These calculated values have been blurred a little, so none is exact

approximate HSE06 predicts that the nearest-neighbour pair of a single Ta atom replacing Hf and one Zr atom in place of a host Hf atom in polar orthorhombic HfO2 has an energy of the +1/0 transition above the valence band top of 4.47 eV.